formula & symmetry & theory & remark & top zone-centre optical mode [cm⁻¹] \\
\hline
AlSrKO$_3$ & P2$_1$/c, #14 & ML-r2SCAN & without LO-TO splitting & 846 \\